{"compound": "In5O7", "space_group": "Pc", "system": "neutral In-site vacancy, at the In-rich extreme", "method": "ML-r2SCAN meta-GGA", "E_form [eV]": 0.63}
{"compound": "Hf5Co4Ru", "space_group": "P4/mmm", "system": "neutral Ru vacancy, Ru-rich", "method": "ML-r2SCAN meta-GGA", "E_form [eV]": 2.74}
{"compound": "Hf4Sc2AgTe2AuO16", "space_group": "P31m", "system": "neutral O-site vacancy, at the O-rich extreme", "method": "ML-r2SCAN+rVV10", "E_form [eV]": 3.19}
{"compound": "YGe4B4", "space_group": "P42/n", "system": "neutral Y-site vacancy, at the Y-rich extreme", "method": "ML-r2SCAN meta-GGA", "E_form [eV]": 4.14}
{"compound": "SnCr2Te", "space_group": "R3m", "system": "neutral Cr-site vacancy, at the Cr-rich extreme", "method": "ML-r2SCAN+rVV10", "E_form [eV]": 0.05}
{"compound": "copper zinc silicon sulfide", "space_group": "P-421m", "system": "neutral Si-site vacancy, at the Si-rich extreme", "method": "ML-r2SCAN meta-GGA", "E_form [eV]": 4.43}
{"compound": "Ga2Cu3SrSb2O12", "space_group": "Pn-3", "system": "neutral O-site vacancy, at the O-rich extreme", "method": "ML-r2SCAN meta-GGA", "E_form [eV]": 3.81}
{"compound": "Li4Sb4Te3SeS4", "space_group": "R3m", "system": "neutral Se-site vacancy, at the Se-rich extreme", "method": "ML-r2SCAN+rVV10", "E_form [eV]": 2.06}
{"compound": "CaCu3Ti4Te12", "space_group": "Im-3", "system": "neutral Ti vacancy, Ti-rich", "method": "ML-r2SCAN meta-GGA", "E_form [eV]": 3.27}
{"compound": "Mo5Nb2Ta", "space_group": "I4/mmm", "system": "neutral Mo-site vacancy, at the Mo-rich extreme", "method": "ML-r2SCAN meta-GGA", "E_form [eV]": 3.30}
{"compound": "Pb3O3H2I2", "space_group": "C2/m", "system": "neutral O-site vacancy, at the O-rich extreme", "method": "ML-r2SCAN meta-GGA", "E_form [eV]": 3.16}
{"compound": "SrK2F4", "space_group": "Pbam", "system": "neutral Sr-site vacancy, at the Sr-rich extreme", "method": "ML-r2SCAN meta-GGA", "E_form [eV]": 13.94}